# Output of a DFT surrogate for possibly hypothetical materials (not first-principles results)

crystal & symmetry & method & m$_h$* [m0] \\
\hline
Zn$_{32}$Hg$_4$SeS$_{34}$ & R3m, no. 160 & ML-r2SCAN+rVV10 & 1.06 \\
Cl2Se2U & #12 & ML-r2SCAN+rVV10 & 6.2 \\